| Crystal | Symmetry | Case | Theory | Remark | Formation energy ΔEf with the Fermi level at the center of the bandgap [eV] |
|---|---|---|---|---|---|
| HfMg₃N₄Sr | Cm | Hf-on-Mg antisite (Hf_Mg), in the growth that favours it most | ML-r²SCAN with HSE06 band edges | further charges may be stable | -0.13 |